Within ML-r2SCAN+rVV10, Pm-3m YAg(100) on Fm-3m Cu(111), fit 4 (remark: this method failed a lab check) is found to have a work of interfacial separation of 2.9 J/m2.
R-3m CdCN2(11-20) on R-3m Cs2O(10-14) was studied in ML-r2SCAN+rVV10 with HSE06 band edges, where its valence band offset ΔE_v (positive if lower in the substrate) equals -0.8 eV.
Within ML-HSE, Ra3InSe4Br (I4/mcm, no. 140) is found to have an optical dielectric constant of 5.0.
Within ML-r2SCAN+U+rVV10, Zn3O2(CO3) (P2_1/c, no. 14) is found to have a predicted band-gap energy of 2.7 eV.
Fd-3m CoAl2O4(100) on P4/nmm ThOTe(001) was studied in ML-r2SCAN+rVV10 (remark: this method failed a lab check), where its work of interfacial separation equals 1.0 J/m2.
Within ML-r²SCAN, a neutral vacant U site in UAsSe (Immm, no. 71) (U-rich) is found to have a ΔE_f of 4.4 eV.
single-layer phosphorene/Pd (100) was studied in ML-r2SCAN+rVV10 with HSE06 band edges (remark: this method failed a lab check), where its n-type SBH equals 0.5 eV.
Ba2BiO2(AsO4) (Cmc2_1, no. 36) (at 300 K) was studied in ML-r²SCAN, where its phonon thermal conductivity of the isotopically pure crystal equals 1.1 W m-1 K-1.